Estimates from a network trained on simulations for known or invented materials (not calculations):

ML-r2SCAN with HSE06's shift run on a-Hf–Al–O–N (26.3 at.% Hf, 14.8 at.% Al, 27.1 at.% O and 31.8 at.% N) (remark: a learned potential made the glass; this method failed a lab check) finished: estimated E_g (Tauc) = 3.43 eV
ML-r2SCAN with HSE06's shift run on a-GeTeS (atomic ratio Ge:Te:S = 18:65:17) (remark: a learned potential made the glass; this method failed a lab check) finished: estimated E_g (Tauc) = 0.71 eV
ML-r2SCAN with HSE06's shift run on amorphous Y77Hf23 oxynitride with 13% N (remark: a learned potential made the glass; this method failed a lab check) finished: estimated E_g (Tauc) = 3.92 eV
ML-r2SCAN with HSE06's shift run on a-Y–La–Al–O (35.6 at.% Y, 2.4 at.% La, 2 at.% Al and 60 at.% O) (remark: a learned potential made the glass; this method failed a lab check) finished: estimated E_g (Tauc) = 5.24 eV